1. InAgS2 [#122], antisite In on the S sublattice: ML-HSE06 (remark: further charges may be stable) transition level above valence band (+1/0) 1.3 eV
2. Ba2Tm2B4O11 [#15], As dopant on an O site: ML-r²SCAN with HSE06 band edges (remark: further charges may be stable; 4f levels left out) transition level above valence band (+1/0) 2.6 eV